Approximate values from a learned model for real and hypothetical materials

We ran ML-r2SCAN+U on Ca5NiO6 (space group C2/m) (300 K) and found that its phononic part of the thermal conductivity is 6.2 W/m·K.

When Mn2FeTaO6 (space group R3) (300 K) is calculated with ML-r2SCAN+U, the phononic part of the thermal conductivity is 5.0 W/m·K.

When NaLi5MgTe4 (space group R3m) (300 K) is calculated with ML-DFT-r2SCAN, the phononic part of the thermal conductivity is 2.35 W/m·K.

When Sr2CaSbAs (space group Cmc2_1) (300 K) is calculated with ML-r2SCAN+rVV10, the phononic part of the thermal conductivity is 1.46 W/m·K.

We ran ML-r2SCAN+U on Sr3SmRhO6 (space group R-3c) (300 K) and found that its phononic part of the thermal conductivity is 4.7 W/m·K.

We ran ML-DFT-r2SCAN on Mg2InNbO6 (space group R3) (300 K) and found that its phononic part of the thermal conductivity is 7.7 W/m·K.

We ran ML-DFT-r2SCAN on SrZnGa2S5 (space group P1) (at 300 K) and found that its phononic part of the thermal conductivity is 1.37 W/m·K.

When cuprorivaite (CaCuSi4O10) (300 K) is calculated with ML-DFT-r2SCAN, the phononic part of the thermal conductivity is 1.80 W/m·K.

We ran ML-r2SCAN+U on La2WO6 (space group Imma) (300 K) and found that its phononic part of the thermal conductivity is 2.50 W/m·K.

We ran ML-DFT-r2SCAN on Nd2AlGaO6 (space group Pc) (at 300 K) and found that its phononic part of the thermal conductivity is 6.2 W/m·K.

We ran ML-DFT-r2SCAN on Gd2B4AsRhO13 (space group C2/m) (300 K) and found that its phononic part of the thermal conductivity is 7.2 W/m·K.

We ran ML-DFT-r2SCAN on AlDyO3 (space group P41212) (at 300 K) and found that its phononic part of the thermal conductivity is 7.3 W/m·K.

We ran ML-r2SCAN+U on Fe2Al3CrO8 (space group R-3m) (at 300 K) and found that its phononic part of the thermal conductivity is 25.5 W/m·K.

When Y3ScTa4O16 (space group P1) (300 K) is calculated with ML-DFT-r2SCAN, the phononic part of the thermal conductivity is 3.6 W/m·K.

We ran ML-r2SCAN+U on Mn4Sb2O9 (space group P-3c1) (300 K) and found that its phononic part of the thermal conductivity is 5.1 W/m·K.

We ran ML-DFT-r2SCAN on SmBS3 (space group Pna21) (at 300 K) and found that its phononic part of the thermal conductivity is 1.64 W/m·K.

When Sm3MnW3O12 (space group P2_1) (300 K) is calculated with ML-DFT-r2SCAN, the phononic part of the thermal conductivity is 2.88 W/m·K.

We ran ML-DFT-r2SCAN on NdAg3Te3 (space group R-3) (at 300 K) and found that its phononic part of the thermal conductivity is 0.57 W/m·K.

We ran ML-DFT-r2SCAN on Ba4Lu2Rh2S9O4 (space group Amm2) (at 300 K) and found that its phononic part of the thermal conductivity is 1.54 W/m·K.

When NiSbAsO6 (space group P-1) (300 K) is calculated with ML-DFT-r2SCAN, the phononic part of the thermal conductivity is 12.9 W/m·K.

We ran ML-DFT-r2SCAN on Li7TaO6 (space group P6_3mc) (300 K) and found that its phononic part of the thermal conductivity is 4.8 W/m·K.

We ran ML-DFT-r2SCAN on CrMnNiO6 (space group P-31c) (300 K) and found that its phononic part of the thermal conductivity is 16.7 W/m·K.

We ran ML-DFT-r2SCAN on SrAgScSe3 (space group Cmcm) (300 K) and found that its phononic part of the thermal conductivity is 1.14 W/m·K.

When YEuO4 (space group P2_1/c) (300 K) is calculated with ML-DFT-r2SCAN, the phononic part of the thermal conductivity is 5.4 W/m·K.

When CuAl21S32 (space group P-4m2) (at 300 K) is calculated with ML-DFT-r2SCAN, the phononic part of the thermal conductivity is 7.4 W/m·K.

When LiNi2V3O10 (space group P2_1/m) (300 K) is calculated with ML-r2SCAN+U, the phononic part of the thermal conductivity is 4.9 W/m·K.

When Be4Zn6Ni10O19 (space group P21/c) (at 300 K) is calculated with ML-DFT-r2SCAN, the phononic part of the thermal conductivity is 13.3 W/m·K.

We ran ML-r2SCAN+rVV10 on Ba5Ca9Zr3Te8S12 (space group P2_1) (300 K) and found that its phononic part of the thermal conductivity is 1.35 W/m·K.

When FePbSbO6 (space group P4_2nm) (300 K) is calculated with ML-r2SCAN+U, the phononic part of the thermal conductivity is 13.9 W/m·K.

When PdBeF6 (space group R-3) (300 K) is calculated with ML-DFT-r2SCAN, the phononic part of the thermal conductivity is 9.5 W/m·K.

We ran ML-DFT-r2SCAN on A-site-ordered spinel CuGaCr4S8 (300 K) and found that its phononic part of the thermal conductivity is 16.1 W/m·K.

We ran ML-r2SCAN+rVV10 on RbLaCdS3 (space group Cmcm) (at 300 K) and found that its phononic part of the thermal conductivity is 1.26 W/m·K.